Estimates for ideal, clean interfaces

compound, functional, remark, work of separation [J/m²]
SrTa2O6 (001) with a GdScO3 (100) overlayer, surrogate r2SCAN+rVV10, -, 1.6
CuGaSe2 (110) with a TiTc (100) overlayer, surrogate r2SCAN+rVV10, this method failed a lab check: work of separation, 2.8
Ni (111) coating on rock salt-type LiCl (001), surrogate r2SCAN+rVV10, this method failed a lab check: a work of adhesion's change between two substrates, 0.5
CuAu (101) coating on Fe2P-type Pd2Si (11−21), surrogate r2SCAN+rVV10, "this method has passed no lab check, and failed one on pairs that react", 2.7
P-62m TaN(10-11) on P63/mcm Ta5N6(10-10), surrogate r2SCAN+rVV10, -, 3.9
CaSe (100) with an AlGaAs2 (001) [zincblende (100)] overlayer, surrogate r2SCAN+rVV10, -, 0.7
R-3m HgIn(01-12) on Pm-3m MgAu(110), surrogate r2SCAN+rVV10, -, 1.4
LiZn (110) with a ZrB12 (110) overlayer, surrogate r2SCAN+rVV10, -, 2.9
P-3m1 Co2AlSi2(0001) on C2/c LaNbO4(110), surrogate r2SCAN+rVV10, this method failed a lab check: work of separation, 0.9
P63/mmc Ti(10-11) on Cmcm InBr(010), surrogate r2SCAN+rVV10, this method failed a lab check: work of separation, 1.7
ZnGa2Te4 (100) with an AlSb (100) overlayer, surrogate r2SCAN+rVV10, -, 1
Zr (10-11) with a TaC (100) overlayer, surrogate r2SCAN+rVV10, -, 3.7
Th (100) with a NbP (101) overlayer, surrogate r2SCAN+rVV10, -, 3.4
LaZn5 (0001) with a Ti2AlN (0001) overlayer, surrogate r2SCAN+rVV10, -, 3.9
Mg2Si (111) with a TbMg (110) overlayer, surrogate r2SCAN+rVV10, this method failed a lab check: work of separation, 1.2
Rb2Se3 (010) with a SrRuO3 (010) overlayer, surrogate r2SCAN+rVV10, this method failed a lab check: work of separation, 1.1
Zn (0001) with a Ti5Si4 (100) overlayer, surrogate r2SCAN+rVV10, -, 2.5
Au (001) coating on O-terminated delafossite-type PdCoO2 (0001), surrogate r2SCAN+rVV10, "this method has passed no lab check, and failed one on pairs that react", 2
Ru (0001) with a RhSi (100) overlayer, surrogate r2SCAN+rVV10, -, 4.1
DyH2 (111) with a δ-NbN (100) overlayer, surrogate r2SCAN+rVV10, -, 2.1
SnO2 (100) with a VRh3 (110) overlayer, surrogate r2SCAN+rVV10, this method failed a lab check: work of separation, 3
NbB2 (0001) with an AuSn4 (010) overlayer, surrogate r2SCAN+rVV10, -, 3.4
Fm-3m Cu(100) on R-3 CaMgC2O6(10-14), surrogate r2SCAN+rVV10, this method failed a lab check: work of separation, 0.6
Fm-3m ZrN(100) on I4/mmm Ca4Bi2O(001), surrogate r2SCAN+rVV10, this method failed a lab check: work of separation, 0.9